Surrogate-model predictions for materials that may not exist

With ML-r²SCAN, we obtain for Sr3CaIr8 in No. 160 a phonon-limited resistivity at 300 K of 110 μΩ cm.

Calculations on hexagonal Co(10-10)/antifluorite Na2Te(110), fit 2 with ML-r²SCAN+rVV10 with HSE06 band edges (remark: this method failed a lab check) yield an electron barrier of 0.53 eV.

Calculations on silicon hafnium oxide glass (Hf/(Si+Hf) = 0.23) with ML-r²SCAN+rVV10 (remark: a learned potential made the glass) yield a formation energy of -3.10 eV/atom.

Calculations on Os(0001) on AlF3(11−20) (rhombohedral trifluoride structure) with ML-r²SCAN+rVV10 with HSE06 band edges yield an electron barrier of 2.42 eV.

Calculations on amorphous Co79B14Sr7 with ML-r²SCAN (remark: a learned potential made the glass) yield a formation energy of 0.09 eV/atom.

With ML-HSE06 + spin-orbit coupling, we obtain for a GaAs1−xSbx (x = 0.25)/AlxGa1−xAs (x = 0.1875) heterostructure, (001) orientation, at the in-plane lattice constant of InP (remark: this method failed a lab check) an electron barrier from the first layer into the second of 0.11 eV.

Calculations on the (0001) facet of RbV3Mo2O14 in No. 166 with ML-r²SCAN yield an ionization energy of 6.51 eV.

With ML-r²SCAN+rVV10, we obtain for Ra2SrTe3 in No. 164 (remark: without LO-TO splitting) a highest zone-center phonon of 133 cm⁻¹.

With ML-r²SCAN with HSE06's shift, we obtain for As–Te–Se glass (45 at.% As, 43 at.% Te and 12 at.% Se) (remark: a learned potential made the glass; this method failed a lab check) an estimated Tauc gap of 0.79 eV.

With ML-r²SCAN+rVV10, we obtain for lanthanum zirconium oxynitride glass (La0.96Zr0.04O1.124N0.264) (remark: a learned potential made the glass) a formation energy of -3.17 eV/atom.

Calculations on Ni and Y on each other's sites in Y2Ni2Cu in C2/c (charge: 0) with ML-r²SCAN yield an energy to exchange two nearby atoms of 2.94 eV.

With ML-r²SCAN+rVV10, we obtain for InYOx glass (In:Y = 64:36) (remark: a learned potential made the glass) a density of 6.24 g/cm³.

With ML-r²SCAN+rVV10, we obtain for C16H16N2 in No. 14 an estimated band gap of 2.88 eV.

With ML-r²SCAN+rVV10, we obtain for silicon magnesium oxynitride glass (Si0.75Mg0.25O0.968N0.521) (remark: a learned potential made the glass) a formation energy of -2.25 eV/atom.

Calculations on LiAuF4 in No. 15 with ML-r²SCAN yield an electronic permittivity of 2.58.

With ML-r²SCAN+U+rVV10, we obtain for the (101) facet of Li11GaAsO10 in No. 4 an ionization energy of 4.81 eV.

With ML-HSE06, we obtain for silicon yttrium aluminum oxynitride glass (Si0.64Y0.28Al0.08O1.324N0.331) (remark: a learned potential made the glass) an estimated gap with tail states of 4.76 eV.

Calculations on glassy Ni–Ir–Ca (73 at.% Ni, 23 at.% Ir and 4 at.% Ca) with ML-r²SCAN (remark: a learned potential made the glass) yield a density of 12.17 g/cm³.

Calculations on Gd(OH)S in P21/m with ML-r²SCAN yield an electron effective mass of 2.70 electron masses.

Calculations on Ga2SeSi in No. 10 with ML-r²SCAN+rVV10 yield a shear modulus of 30.5 GPa.

With ML-r²SCAN+rVV10, we obtain for 1L SnS contacted by RhTe2 a unrelaxed work of separation of 0.40 J/m².

With ML-r²SCAN+rVV10, we obtain for Ge–Te–Se glass (53 at.% Ge, 38 at.% Te and 9 at.% Se) (remark: a learned potential made the glass) a density of 5.39 g/cm³.

With ML-r²SCAN, we obtain for Sc2PtIn in P4/mmm a bulk modulus of 99 GPa.

With an ML model of a dielectric-dependent hybrid + spin-orbit coupling, we obtain for a SrxPb1−xHfO3 (x = 0.5)/BaSnO3 heterostructure, (001) orientation, at the in-plane lattice constant of LSAT (remark: this method failed a lab check) an electron barrier from the first layer into the second of -1.67 eV.

Calculations on ScZn on Cd2SeTe(110) with ML-r²SCAN yield an interface energy of -0.64 J/m².

With ML-r²SCAN, we obtain for LiSrPdF6 in No. 5 an electron effective mass of 16.6 electron masses.

With ML-r²SCAN, we obtain for a-SiO2 with a Mn3Hf overlayer (remark: a learned potential made the glass; this method failed a lab check) an effective work function of 3.90 eV.

Calculations on P–Te–Se glass (12 at.% P, 45 at.% Te and 43 at.% Se) with ML-r²SCAN+rVV10 (remark: a learned potential made the glass) yield a Young's modulus of 16.7 GPa.

With ML-r²SCAN, we obtain for KLu9C6O26 in Pbcn an estimated band gap of 5.32 eV.

Calculations on AgInSe2 in No. 156 with ML-r²SCAN+rVV10 yield a shear modulus of 10.1 GPa.

With ML-r²SCAN+rVV10 with HSE06 band edges, we obtain for a film of cubic PtP2(100) on tetragonal LaOF(001) a valence offset (film less substrate) of 2.16 eV.

With ML-r²SCAN, we obtain for Er2Hg3Ga in No. 156 a formation energy of -0.48 eV per atom.